Surrogate-model predictions

compound & functional & W_sep [J m⁻²] \\
\hline
film of KBr (100) [Fm3̄m] on TiO₂ (100) [P4₂/mnm] & ML-estimated r2SCAN+rVV10 & 0.4 \\